Room-temperature ML-estimated Debye temperature of RbRu2O6: 306 K
The ML-estimated band gap energy of SmCrS2.25Se0.75 is on the order of 1.56 electron volts.
Quick answer: SmGaO3 has a room-temperature ML-estimated band gap of 5.4 electronvolts.
Students should remember that lutetium iridium boride (Lu2Ir6B) has an ML-estimated indentation hardness of 10.0 gigapascals.